Machine-learning estimates, not calculations

compound & space group & case & method & remark & result \\
\hline
monoclinic ZrO2 & P21/c & interstitial F atom as a nearest neighbour of O on the Zr sublattice & ML-estimated HSE06 & shallow levels aren't counted & transition level above valence band (0/-1) 1.8 eV \\
alpha-quartz GeO2 & P3121 & N on O's site next to Sn on Ge's site & estimated HSE06 & shallow levels aren't counted & E(+1/0) − E_VBM 1.45 eV \\
hafnon, HfSiO4 & - & vacancy of Hf next to a vacancy of O & ML-predicted HSE06 & shallow levels aren't counted & +2/0 thermodynamic level (from VBM) 1.25 eV \\
InGaZnO4 & P2/m & 1NN complex of substitutional S on the O site with P occupying one O site, an ordered alloy & estimated HSE06 & shallow levels aren't counted & ε(+5/+3) above the valence band maximum 0.99 eV \\